an ML model of the study of adsorption in HSE06 (starting from r²SCAN's structures) gives the (101) surface of ErMoC2 (Pnma) a ΔE_H* (HSE06) of -1.28 eV.
ML-RPBE gives the Mg16La2Li(01-12) surface (R3m) an adsorption energy of atomic oxygen at the GGA-RPBE level of -2.41 eV.
ML-RPBE gives the ZnCu2Hf2(101) surface (P42/mnm) an adsorption energy of atomic chlorine at the GGA-RPBE level of -2.36 eV.
an ML model of the study of adsorption in HSE06 (starting from r²SCAN's structures) gives the (311) surface of BaZr2Se9 (Pbcn) a ΔE_Cl* (HSE06) of -0.47 eV.
ML-RPBE gives the CdAg2C4(001) surface (I41/amd) an adsorption energy of atomic oxygen at the GGA-RPBE level of 2.07 eV.
an ML model of the study of adsorption in HSE06 (starting from r²SCAN's structures) predicts that the (010) surface of Cu2ZnSiTeSe3 (Cm) has a ΔE_S* (HSE06) of 0.14 eV.
ML-RPBE gives the Ta2Ce3N6(001) surface (I4/mmm) an adsorption energy of atomic nitrogen at the GGA-RPBE level of 0.17 eV.
ML-RPBE predicts that the Zr3InTe6(0001) surface (P-31m) has an adsorption energy of atomic hydrogen at the GGA-RPBE level of 0.83 eV.
an ML model of the study of adsorption in HSE06+D4 (starting from r²SCAN+rVV10's structures) predicts that the Rh3Co(210) surface (Pm-3m) has a ΔE_ads of O (HSE06-D4) of 0.11 eV.
ML-RPBE predicts that the Hf3S2(103) surface (I4/mmm) has an adsorption energy of atomic hydrogen at the GGA-RPBE level of -0.70 eV.
an ML model of the study of adsorption in HSE06 (starting from r²SCAN's structures) predicts that the Hf2CN(10-14) surface (R-3m) has a ΔE_H* (HSE06) of 0.17 eV.
ML-RPBE gives the NiTh2Ge3Si4(103) surface (P-4m2) an adsorption energy of atomic carbon at the GGA-RPBE level of 2.72 eV.